crystal & space group & method & result \\
\hline
CaBeAl6Co2Ir & P3m1 & ML-r2SCAN meta-GGA & DOS(EF) (with SOC) 0.41 per eV per atom \\
MgFe2O3 & Cmcm & ML-r2SCAN+U & maximum atomic magnetic moment μ_max 3.5 Bohr magnetons \\
VSnW4O8 & Ibam & ML-r2SCAN+U & maximum atomic magnetic moment μ_max 2.0 Bohr magnetons \\
Sr5Ga9Si6Ir15 & Imm2 & ML-r2SCAN meta-GGA & absorptive part of the interband relative permittivity at 0.75 eV 40 \\